Machine-learned estimates follow: all values approximate what the named method would give, and none is a calculation or measurement. Some random noise has been added.

Next is a cobalt–iron defect pair (Co_Si–Fe_i) in zinc-blende Si0.5Ge0.5 (F-43m, compositionally ordered alloy), where ML-predicted HSE06 puts the pairing energy for neutral pair from neutral constituents (energy released on pairing) at about 1.84 eV.
System: an interface holding an amount of S equivalent to 0.46 ML between Au(001) and HfGeO$_{4}$(001) (scheelite type) (remark: not checked against measurements); functional: ML-predicted r²SCAN; work of separation (relaxed separated slabs minus the joined interface, per unit area, with the impurity on its preferred side): about 0.0 J m⁻².
As for the $\mathrm{Cd_{Ga}}$–$\mathrm{In_{Ga}}$ complex in AsGa, the pairing energy (neutral defects, positive = bound) with ML-predicted HSE06 comes out at about 0.28 eV.
We report the ML-predicted r²SCAN work of separation (relaxed, with the impurity staying on whichever surface gives the lower energy) for Ag(001) on CdF$_{2}$(111) (fluorite type) with 0.75 ML of Cl between them (remark: not checked against measurements) as about 0.0 J m⁻².
